These calculated values have been blurred a little, so none is exact.

For the band offset VBM(first layer) − VBM(second layer) of the In₀.₁₈₇₅Al₀.₈₁₂₅As₀.₄₃₇₅P₀.₅₆₂₅/In₀.₁₈₇₅Al₀.₃₁₂₅Ga₀.₅P interface, coherently strained to (001)-oriented AlAs₀.₃₇₅P₀.₆₂₅, approximate HSE06 + SOC yields -0.09 eV.
When the InGaP (In fraction 0.25)/GaAsP (P fraction 0.375) interface, coherently strained to (001)-oriented GaAs is treated with approximate HSE06 + SOC, the band offset VBM(first layer) − VBM(second layer) is about -0.17 eV.
Approximate HSE06 + SOC band offset VBM(first layer) − VBM(second layer) for the Al₀.₁₈₇₅Ga₀.₈₁₂₅As₀.₀₆₂₅Sb₀.₉₃₇₅/In₀.₈₁₂₅Al₀.₁₈₇₅As₀.₇₅Sb₀.₂₅ interface, coherently strained to (001)-oriented In₀.₉₃₇₅Ga₀.₀₆₂₅As: about 0.18 eV.
Estimated band offset VBM(first layer) − VBM(second layer) for the GeSn (Sn fraction 0.0625)/HgZnS (Hg fraction 0.375) interface, coherently strained to (110)-oriented Ge (approximate HSE06 + SOC): 1.71 eV.
The approximate HSE06 + SOC number for the band offset VBM(first layer) − VBM(second layer) of the ZnMgSe (Zn fraction 0.0625)/ZnSeTe (Te fraction 0.5) interface, coherently strained to (001)-oriented InP is -1.52 eV.
For the band offset VBM(first layer) − VBM(second layer) of the AlGaSb (Al fraction 0.4375)/GaSb interface, coherently strained to (110)-oriented GaSb, approximate HSE06 + SOC yields about 0.05 eV.
We report the approximate HSE06 + SOC band offset VBM(first layer) − VBM(second layer) for the Al₀.₇₅Ga₀.₂₅As₀.₃₇₅Sb₀.₆₂₅/Al₀.₃₇₅Ga₀.₆₂₅As₀.₃₇₅Sb₀.₆₂₅ interface, coherently strained to (001)-oriented InP as about -0.01 eV.
For a system consisting of the AlAs/GaAsSb (Sb fraction 0.0625) interface, coherently strained to (001)-oriented GaAs, the approximate HSE06 + SOC band offset VBM(first layer) − VBM(second layer) is -0.8 eV.
Density functional theory with approximate dielectric-dependent hybrid + SOC puts the band offset VBM(first layer) − VBM(second layer) for the La₀.₅Bi₀.₅YO₃/BaZr₀.₂₅Sn₀.₇₅O₃ interface, coherently strained to (001)-oriented BaZr₀.₂₅Sn₀.₇₅O₃ at 1.38 eV.
Approximate HSE06 + SOC predicts the band offset VBM(first layer) − VBM(second layer) for InAs0.4375Sb0.5625/AlSb on InAs0.4375Sb0.5625(001) (remark: a layer has next to no gap) to be 0.0 eV.
The table lists the approximate dielectric-dependent hybrid + SOC band offset VBM(first layer) − VBM(second layer) for the β-(Al₀.₃₇₅Ga₀.₆₂₅)₂O₃/β-AlGaO₃ interface, coherently strained to (−201)-oriented β-AlGaO₃ (remark: this method failed a lab check: barrier for holes) as about -0.19 eV.
Here the band offset VBM(first layer) − VBM(second layer) for the InAsP (P fraction 0.375)/InGaAs (In fraction 0.875) interface, coherently strained to (110)-oriented GaSb is given by approximate HSE06 + SOC as -0.3 eV.
For a system consisting of InAs/GaAs0.1875Sb0.8125 on InAs(001), the approximate HSE06 + SOC band offset VBM(first layer) − VBM(second layer) is -0.40 eV.
Using approximate HSE06 + SOC, we find that the band offset VBM(first layer) − VBM(second layer) for the AlGaN (Al fraction 0.25)/InAlN (In fraction 0.125) interface, coherently strained to (0001)-oriented ZnO (remark: this method failed a lab check: barrier for holes) is about 0.51 eV.
Modelling SrSnO3/CaZrO3 on PrScO3(001) with approximate dielectric-dependent hybrid + SOC, one finds that the band offset VBM(first layer) − VBM(second layer) is -0.20 eV.
Approximate HSE06 + SOC predicts the band offset VBM(first layer) − VBM(second layer) for the ZnS/ZnMgS (Zn fraction 0.25) interface, coherently strained to (001)-oriented Zn₀.₆₈₇₅Mg₀.₃₁₂₅S to be 0.8 eV.
Density functional theory with approximate HSE06 + SOC puts the band offset VBM(first layer) − VBM(second layer) for In0.375Ga0.625As/GaAs0.3125Sb0.6875 on InP(001) at -0.42 eV.
Within approximate HSE06 + SOC, the band offset VBM(first layer) − VBM(second layer) for the In₀.₁₈₇₅Ga₀.₈₁₂₅As₀.₆₂₅Sb₀.₃₇₅/In₀.₆₈₇₅Al₀.₃₁₂₅As₀.₄₃₇₅Sb₀.₅₆₂₅ interface, coherently strained to (001)-oriented InAs comes to about -0.10 eV.
